The numbers that follow are not calculations or measurements: all are machine-learned estimates of what the specified method would give. Some random noise has been added.

What does ML-HSE06 give for the defect-defect binding energy of the nearest-neighbour configuration of Mn substituting for Al and a single Zn interstitial in wurtzite AlN (remark: all defects neutral)? 2.4 eV.
As for B at an interstitial site paired with substitutional Re at nearest-neighbour distance in Ge (Fd-3m), the neutral-pair binding energy with ML-HSE06 comes out at 2.4 eV.
ML-r2SCAN puts the work of separation after relaxation for a film of Nb(110) on YB-ended YB2(11-21) (aluminium diboride structure) with C at a dose of 5.2e14 cm^-2 at the interface (remark: not checked against measurements) at 3.0 J/m².
The defect-defect binding energy that ML-HSE06 assigns to a defect pair in In0.5Ga0.5As, with In and Ga in alternate (001) planes (the real alloy is mostly random) with the Ag interstitial next to the H_i defect (remark: all defects neutral) is 0.7 eV.
The ML-HSE06 functional places the binding energy (neutral pair relative to its separate neutral parts, positive if bound) for a defect pair in germanium with Sb substituting for Ge next to interstitial O at 0.4 eV.
With ML-r2SCAN, the interface segregation energy (referenced to the dopant inside the semiconductor, negative if the best interface site attracts it) for Be on the Ge sublattice at the junction of VSi2 and Ge(001) (remark: an idealized interface) is -0.1 eV.
Within ML-HSE06, the binding energy for a pair of adjacent defects in Si comprising a single Al interstitial and the Sc-on-Si substitution (remark: all defects neutral) comes to about 2.5 eV.
With exchange and correlation described by ML-HSE06, the pair binding energy for Mo substituting for Ge as a nearest neighbour of vanadium substituting for Ge in Ge (Fd-3m) (remark: all defects neutral) is 1.72 eV.
ML-HSE06 puts the binding energy (cost of moving the two defects far apart, all species neutral) for Zr at a site normally held by Zn and interstitial N side by side in zinc-blende ZnSe at 3.85 eV.
With ML-r2SCAN, the interfacial dopant segregation energy for Sn at a site normally held by Si at the Si(001) face beneath a layer of amorphous Ta0.9Nb0.1O2.5 (remark: an idealized interface; a learned potential made the glass) is -0.6 eV.
As for the Bi_Sc substitutional defect with N occupying one O site as its nearest neighbour in Sc2O3 (remark: all defects neutral), the defect-pair binding energy with ML-HSE06 comes out at 3.41 eV.
With ML-HSE06, the neutral binding energy (referenced to the two isolated neutral defects, positive if pairing is favoured) for a vacancy on the Si sublattice next to one Ca atom in place of a host Si atom in SiGe (F-43m) is 2.90 eV.
Within ML-r2SCAN+rVV10, the interfacial work of separation (both surfaces relaxed, impurity retained by the one that binds it more strongly) for an interface holding Cl at a coverage of 1.67 ML between K(110) and LaAlO3(11-20) (rhombohedral perovskite structure) (remark: this method failed a lab check: a work of adhesion's change between two substrates) comes to 0.6 J/m2.
The predicted energy of segregation (dopant at the optimal interface site minus dopant in the semiconductor) for a substitutional Al atom at the plane of contact between TaN (rock salt) and Si(111) (remark: an idealized interface), using ML-r2SCAN, is -2.2 eV.
Q: What is the ML-HSE06 binding energy (energy released when two neutral defects form a neutral pair) for an extra B atom between lattice sites with the Si-on-Ga substitution as its nearest neighbour in InGaZnO4 (P2/m)? A: about -0.8 eV.
